Estimated by a model fitted to DFT

At the surrogate r2SCAN+rVV10 level, the Os(101̄1)/CaAg(001) interface shows an interface separation energy of 2.91 J/m².
According to surrogate r2SCAN+rVV10, the BaCu₂Se₂(100)/InGaN₂(010) [wurtzite (10-10)] interface has an interface separation energy of 1.87 J/m².
At the surrogate r2SCAN+rVV10 level, Pm-3m ScPd3(110) on Pm-3m SrHg(110) shows an interface separation energy of 2.88 J/m².
At the surrogate r2SCAN+rVV10 level, Pbcm CaNb2O4(100) on Pnnm FeSe2(101) shows an interface separation energy of 1.22 J/m².
According to surrogate r2SCAN+rVV10, the CuAu(110)/Th₂N₂Te(103) interface (remark: this method failed a lab check: work of separation) has an interface separation energy of 1.54 J/m².
At the surrogate r2SCAN+rVV10 level, the ScNi₂(100)/CaBr₂(010) interface (remark: this method failed a lab check: work of separation) shows an interface separation energy of 0.66 J/m².
According to surrogate r2SCAN+rVV10, the YPt₂(100)/Sr(0001) interface has an interface separation energy of 2.21 J/m².
At the surrogate r2SCAN+rVV10 level, the W₂B(211)/ZrOS(110) interface (remark: this method failed a lab check: work of separation) shows an interface separation energy of 2.09 J/m².
At the surrogate r2SCAN+rVV10 level, Pbcm TlF(100) on P63mc ZnO(10-10) shows an interface separation energy of 0.58 J/m².
According to surrogate r2SCAN+rVV10, the HoN(100)/BaO₂(001) interface has an interface separation energy of 1.08 J/m².
At the surrogate r2SCAN+rVV10 level, the RbLuS₂(101̄4)/Ca₂AsI(0001) interface shows an interface separation energy of 0.23 J/m².
At the surrogate r2SCAN+rVV10 level, the TiIr₃(100)/Li₂S(110) interface (remark: this method failed a lab check: work of separation) shows an interface separation energy of 1.74 J/m².